Learned estimates of DFT results for real and hypothetical materials:

Q: What does ML-GGA-PBEsol give for a Ti2ISc3(101) slab (C222_1, no. 20)?
A: The work function φ is 3.3 eV.

Task: estimate the ML-r²SCAN result for Lu2Zr2O5S2 (P21/c).
Answer: electron effective mass 1.2 m₀